## β-Al0.5In0.5GaO3/β-(In0.125Ga0.875)2O3, strained to β-Al0.75In0.5Ga0.75O3 (010)
an ML model of a dielectric-dependent hybrid with spin–orbit coupling results
remark: this method failed a lab check
hole barrier from the first layer into the second: 0.2 eV